Estimates from a network trained on simulations for real and hypothetical materials (not first-principles results)

We ran ML-RPBE on a (0001)-oriented Zn₆Cu₇Ni₂Pd₃Au₂ surface (P3̄1m, No. 162) and found that its E_ads(H) from RPBE is 0.2 eV.
We ran ML-r²SCAN on Sc3Ge9B36C (R3m) and found that its bulk modulus B_0 is 167 GPa.
We ran ML-HSE06 on a learned potential's paths on migration of the Sc vacancy in scandium pyrosilicate (Sc₂Si₂O₇) (P2₁/c, No. 14) (ion charge: 3, path: the easiest) and found that its barrier height for migration is 1.7 eV.
When CoSi₂(111) [Fm3̄m] deposited on AlGaN₂(100) [Pmc2₁] [wurtzite (11-20)] is calculated with ML-r2SCAN+rVV10 with HSE06 band edges (remark: this method failed a lab check), the n-SBH is 1.5 eV.
We ran ML-r2SCAN+rVV10 with HSE06 band edges on a MoTe₂(0001) [P6₃/mmc]/La₂Zr₂O₇(110) [Fd3̄m] stack and found that its barrier height for holes going from MoTe₂ to La₂Zr₂O₇ is 1.6 eV.
When non-crystalline ZrLaLuHfOx (Zr:La:Lu:Hf = 63:19:15:3) is calculated with ML-r2SCAN+rVV10 (remark: a learned potential made the glass), the mass per unit volume is 6.3 g/cm^3.
We ran an ML model of the study of adsorption in HSE06+D4 (starting from r2SCAN's structures) on the (010) surface of Y2Pd2Cd (Cmmm) and found that its adsorption energy ΔE_Cl calculated with HSE06+D4 is -2.8 eV.
When Sc₄C₂OBrCl (P6₃mc, No. 186) is calculated with ML-r²SCAN, the E_form is -1.9 eV atom⁻¹.